Estimates from a network trained on simulations

Calculations on Na2SiS3 [P21/c] with ML-DFT (r2SCAN) yield a bulk modulus of 25.2 GPa.
With ML-DFT (r2SCAN), we obtain for amorphous silicon boron germanium oxynitride (B/(Si+B+Ge) = 0.28, Ge/(Si+B+Ge) = 0.1, N/(N+O) = 0.25) (remark: a learned potential made the glass) a static dielectric constant of 4.74.
Calculations on SrMgScPaBi4 [P21/m] with ML-hybrid DFT (HSE06) yield a predicted band gap of 0.34 eV.
Calculations on spinel ZnAl2S4(110) deposited on rhombohedral RbHoSe2(10-14) with ML-r2SCAN+rVV10 (remark: this method failed a lab check) yield a work of separation of 0.46 J/m².
Calculations on a Pd(111)/ZrN(110) (rock salt type) stack with ML-r2SCAN+rVV10 (remark: this method failed a lab check) yield a work of separation of 3.86 J/m².
With ML-DFT (r2SCAN), we obtain for AgMgAsS3 [Cc] a static dielectric constant of 10.8.
Calculations on a dilute Zr solute in Pd [Fm-3m] with ML-DFT (r2SCAN) yield a heat of solution from its element of -3.67 eV.
With ML-r2SCAN+rVV10, we obtain for the (231) facet of UNp4S10 [I4/m] (from the bulk band edges) an ionization potential of 5.47 eV.
With ML-r2SCAN with hybrid band edges, we obtain for amorphous Nb0.8Ga0.2O2.3 on GaN (remark: a learned potential made the glass; this method failed a lab check) an electron barrier of 0.93 eV.
Calculations on P63/mmc MoSe2(0001) on Cmce FeSi2(010) with ML-r2SCAN+rVV10 with HSE06 band edges yield a valence offset (film less substrate) of -0.17 eV.
With ML-r2SCAN+rVV10, we obtain for anti-bixbyite Mg3P2(100) deposited on α-CdP2(100) (remark: this method failed a lab check) a work of separation of 0.89 J/m².
With ML-DFT (r2SCAN), we obtain for the (001) surface of Rh4Ru [I4/m] a surface energy of 2.74 J/m².
Calculations on the (011) surface of BiBr3 [Pnma] with ML-DFT (r2SCAN) yield a surface energy of 0.08 J/m².
Calculations on the (103) facet of Rb2Y2Ti3O10 [I4/mmm] with ML-r2SCAN+U+rVV10 yield an ionization potential of 5.22 eV.
Calculations on As migration by the vacancy mechanism in WAs2 [I4/mmm] (path: the easiest) with ML-r2SCAN on a learned potential's paths yield a migration barrier of 0.81 eV.
With ML-DFT (r2SCAN), we obtain for the (010) facet of YPd3Ga2 [C2/m] a work function of 4.16 eV.
Calculations on PbGe2O4 [P42/mbc] with ML-DFT (r2SCAN) yield a static dielectric constant of 15.9.
Calculations on LiY6Sc3Ti2N12 [P-1] with ML-DFT (r2SCAN) yield a hole mass of 0.64 m_e.
Calculations on HgZn(AsO4)(OH) [Pnma] with ML-DFT (r2SCAN) (remark: without LO-TO splitting) yield a highest zone-center phonon frequency of 3507 cm⁻¹.
With ML-DFT (r2SCAN), we obtain for Ca3Mo2Zn4 [I4/mmm] a shear modulus of 29.6 GPa.
With ML-hybrid DFT (HSE06), we obtain for Te on In's site in CuInTe2 [I-42d] (remark: further charges may be stable) a transition level above valence band (+1/0) of 0.34 eV.
With an ML model of a learned potential, we obtain for a-Ga–S (10 at.% Ga and 90 at.% S) a density of 2.21 g/cm³.
With ML-DFT (r2SCAN), we obtain for the (100) facet of TiAu [P4/nmm] a work function of 3.67 eV.
With ML-DFT (r2SCAN), we obtain for the (12-30) surface of BaGa2O4 [P63] a surface energy of 1.16 J/m².
Calculations on the (120) facet of ScHfPt6 [P42/m] with ML-DFT (r2SCAN) yield a surface energy of 2.24 J/m².
With ML-DFT (r2SCAN), we obtain for LuAl4In3Hg [P3] a predicted band gap of 0.00 eV.
Calculations on IrZn2Al [I4/mmm] with ML-DFT (r2SCAN) yield a plasma energy in r2SCAN of 5.81 eV.
Calculations on Cmce KO(110) on P63/mmc MoTe2(0001) with ML-r2SCAN+rVV10 with HSE06 band edges yield a valence offset (film less substrate) of -0.09 eV.
With ML-r2SCAN+rVV10, we obtain for hexagonal AuSn(10-10) deposited on cubic ZnS(100) (remark: this method failed a lab check) a work of separation of 0.77 J/m².
Calculations on Sr vacancy hopping in SrSnO3 [Pnma] (ion charge: 2, path: the easiest) with ML-HSE06 on a learned potential's paths yield a migration barrier of 3.47 eV.
With ML-DFT (r2SCAN), we obtain for Zr2TiPd3 [P-6] a shear modulus of 38.2 GPa.
Calculations on Ag with Mn in solid solution (500 K) with ML-DFT (r2SCAN) yield a free energy of segregation to grain boundaries of -0.01 eV.